## As6PbS10 in R-3m, No. 166
ML-r²SCAN+rVV10 results
effective mass of holes: 0.73 mₑ

## BaO3Ra2 in P-3m1, No. 164
ML-r²SCAN+rVV10 results
effective mass of holes: 1.33 mₑ

## NbRbSe3Sn in P-1, No. 2
ML-DFT-r2SCAN results
effective mass of holes: 1.04 mₑ

## MgNiPt2F12 in P-31c
ML-r²SCAN+U+rVV10 results
effective mass of holes: 9.8 mₑ

## CsInSe2 in I4/mcm
ML-HSE06 with spin-orbit coupling where it matters, averaged at 300 K, over all directions results
⟨m_h*⟩ (HSE06): 1.18 mₑ

## NaHg3V3O12 in P1
ML-r²SCAN+U results
effective mass of holes: 5.2 mₑ

## LaMn3FeSbS7 in P-1
ML-r²SCAN+rVV10 results
effective mass of holes: 4.2 mₑ

## Br2ClCsPb in Cmcm, No. 63
ML-r²SCAN+rVV10 results
effective mass of holes: 1.14 mₑ

## H14Mg8 in P2_1/c, No. 14
ML-r²SCAN+rVV10 results
effective mass of holes: 1.56 mₑ

## Be3N2Na3O9 in P2_12_12_1, No. 19
ML-DFT-r2SCAN results
effective mass of holes: 24.0 mₑ

## SrCrSn2F8 in Pmmm
ML-r²SCAN+U results
effective mass of holes: 14.0 mₑ

## Hf5H30C27S2O2 in Pna2_1, No. 33
ML-r²SCAN+rVV10 results
effective mass of holes: 5.0 mₑ